Rough figures, taken from calculations and perturbed at random

We ran approximate r2SCAN on the Cu interstitial, q = +2 in rutile TiO2 (unpaired electrons: 1) and found that its migration barrier (along [0 0 1]) is 0.09 eV.
When vacancy-assisted Re on Ni sites (with V_Ni) in NiSi2 (fluorite-type) is calculated with approximate r2SCAN (remark: The final single points moved r2SCAN's barrier by +0.30 eV, so it depends on the k-points, or on which electronic state a run finds; In r2SCAN the search met a form with two or more host atoms on other elements' sites, 2.6 eV under the path's top; The r2SCAN search in 96 sites also met a path whose top is at only about 2.8 eV), the long-range migration barrier (in all three dimensions) is 4.66 eV.
When interstitially diffusing Sn carrying total charge +2 in rutile GeO2 is calculated with approximate r2SCAN (remark: r2SCAN's barrier changed by -0.31 eV from the smaller supercell to the larger, so it may not be converged in the cell's size; In r2SCAN, at the highest saddle, a mostly filled level lies 0.25 eV above the host's conduction edge, so with that method's gap the defect may not hold this charge there), the kinetic barrier to long-range diffusion (within the (0 0 1) plane) is 3.45 eV.
When interstitial Zr diffusion in ZnTe (space group F-43m) (zinc-blende, charge +2, unpaired electrons: 2) is calculated with approximate r2SCAN (remark: The search reached its limit of time before it had tried every likely hop, so a lower path is likelier than usual; If the spin changes on the way, to 0 unpaired electrons, the barrier in r2SCAN could be as low as 1.25 eV), the migration barrier (in all three dimensions) is 1.72 eV.